Surrogate-model predictions

Pm3̄m HoTl(111) on a Cmcm ZrSi(010) substrate was studied in ML-r2SCAN+rVV10, where its interface separation energy equals 2.1 J m-2.
I4₁/amd Sn(110) on a C2/m TaSb₂(101̄) substrate was studied in ML-r2SCAN+rVV10, where its interface separation energy equals 1.1 J m-2.
Within ML-r2SCAN+rVV10, R-3m Sb2Te3(0001) on F-43m CuCl(110) is found to have an interface separation energy of 0.3 J m-2.
P6/mmm HfB₂(101̄1) on a Cmcm V₂B₃(010) substrate was studied in ML-r2SCAN+rVV10, where its interface separation energy equals 4.6 J m-2.
Within ML-r2SCAN+rVV10, Im3̄m Fe(110) on a Pca2₁ ZrO₂(100) substrate (remark: this method failed a lab check: work of separation) is found to have an interface separation energy of 1.9 J m-2.
SrMoO₄(112) (scheelite structure) covered by Ag(111) was studied in ML-r2SCAN+rVV10 (remark: this method failed a lab check: a work of adhesion's change between two substrates), where its work of interfacial separation per unit area equals 0.6 J m-2.
Fm3̄m LaS(100) on a Fddd InOF(101) substrate was studied in ML-r2SCAN+rVV10 (remark: this method failed a lab check: work of separation), where its interface separation energy equals 2.4 J m-2.
Within ML-r2SCAN+rVV10, P6₃/mmc Sm(0001) on a Pm3̄m ScPt(111) substrate is found to have an interface separation energy of 2.9 J m-2.
Si-ended Ti₃SiC₂(0001) (312 MAX structure) covered by Cd(0001) was studied in ML-r2SCAN+rVV10 (remark: this method has passed no lab check, and failed one on pairs that react), where its work of interfacial separation per unit area equals 1.5 J m-2.
Fm3̄m InTe(111) on a P4/nmm SnO(001) substrate was studied in ML-r2SCAN+rVV10 (remark: this method failed a lab check: work of separation), where its interface separation energy equals 0.4 J m-2.
P3̄m1 PtTe₂(0001) on a Fm3̄m CoO(100) substrate was studied in ML-r2SCAN+rVV10 (remark: this method failed a lab check: work of separation), where its interface separation energy equals 0.7 J m-2.
Within ML-r2SCAN+rVV10, P6/mmm ThNi₂(101̄1) on a P4/mmm TaRu(110) substrate is found to have an interface separation energy of 3.9 J m-2.